Within ML-r2SCAN meta-GGA, Y₄Hf₃Zn₃Cu₁₀ (No. 164) is found to have a heat of formation of -0.20 eV/atom.